1. Rh(111)/Al-terminated γ-LiAlO2-structured LiAlO$_2$(101) interface: ML-r2SCAN+rVV10 with HSE06 band edges n-type Schottky barrier 3.5 eV
2. CuInS [P21/c]: ML-r²SCAN low-frequency dielectric constant 26
3. plutonium sulfide (PuS$_2$) [P4/nmm]: ML-r²SCAN plasma frequency ω$_p$ 3.9 eV
4. interface of β-Al$_{0.5}$In$_{0.25}$Ga$_{1.25}$O$_3$ with β-(Al$_x$In$_{1-x}$)$_2$O$_3$ (x = 0.75) on a (010) β-Al$_{0.5}$Ga$_{1.5}$O$_3$ substrate: an ML model of a dielectric-dependent hybrid + SOC (remark: this method failed a lab check) band offset VBM(β-Al$_{0.5}$In$_{0.25}$Ga$_{1.25}$O$_3$) − VBM(β-Al$_{1.5}$In$_{0.5}$O$_3$) 0.3 eV
5. MgCoCu$_4$Ge$_2$S$_8$ [C2]: ML-r²SCAN low-frequency dielectric constant 10
6. GeAs$_2$O$_7$ [C2]: ML-r²SCAN ion-clamped dielectric constant (r²SCAN) 3.3
7. Nb$_{0.9}$Al$_{0.1}$O$_{2.4}$/GaN: ML-r2SCAN with hybrid band edges (remark: a learned potential made the glass; this method failed a lab check) band offset CBM(Nb$_{0.9}$Al$_{0.1}$O$_{2.4}$) − CBM(GaN) 0.8 eV
8. Zn6Co2SiO14 [P21/c]: ML-HSE06 predicted E$_g$ 1.6 eV